Machine-learning estimates, not calculations

Within estimated DFT-HSE06, interstitial H next to interstitial K in α-quartz SiO2 (P3221) is found to have an E<sub>b</sub> (energy cost of separating the pair) for Fermi energy at mid-gap of -0.63 eV.
The Fe<sub>i</sub>-Cd<sub>Al</sub> complex in α-alumina was studied in estimated DFT-HSE06, where its E<sub>b</sub> (energy cost of separating the pair) for (Cd<sub>Al</sub>-Fe<sub>i</sub>)<sup>0</sup> formed from Cd<sub>Al</sub><sup>-</sup> + Fe<sub>i</sub><sup>+</sup> equals 0.7 eV.
Within estimated DFT-HSE06, the Be<sub>i</sub>-Hf<sub>Ga</sub> complex in wurtzite gallium nitride (P6<sub>3</sub>mc, no. 186) is found to have an E<sub>b</sub> (energy cost of separating the pair) for Fermi energy at the conduction band edge of -0.18 eV.
The Fe<sub>Ga</sub>-B<sub>Ga</sub> complex in β-gallium oxide (C2/m, no. 12) was studied in estimated DFT-HSE06, where its E<sub>b</sub> (energy cost of separating the pair) for neutral pair from neutral constituents equals 0.08 eV.
Within ML-estimated DFT-HSE06, the Sc<sub>Hf</sub>-Ca<sub>Hf</sub> complex in ordered Hf<sub>0.5</sub>Zr<sub>0.5</sub>O<sub>2</sub> (Pc, no. 7) (ordered alloy) is found to have an E<sub>b</sub> (energy cost of separating the pair) for Fermi energy at mid-gap of -0.28 eV.
Within surrogate DFT-HSE06, Zn on C's site next to interstitial Cu in 4H-SiC (P63mc) is found to have an E<sub>b</sub> (energy cost of separating the pair) for (Zn<sub>C</sub>-Cu<sub>i</sub>)<sup>0</sup> formed from Zn<sub>C</sub><sup>-</sup> + Cu<sub>i</sub><sup>+</sup> of 1.35 eV.
The Mn<sub>i</sub>-As<sub>C</sub> complex in diamond (carbon) was studied in estimated DFT-HSE06, where its E<sub>b</sub> (energy cost of separating the pair) for Fermi energy at mid-gap equals -0.5 eV.
Within ML-estimated DFT-HSE06, the Ni<sub>Hf</sub>-N<sub>O</sub> complex in monoclinic hafnium oxide is found to have an E<sub>b</sub> (energy cost of separating the pair) for Fermi energy at mid-gap of -0.39 eV.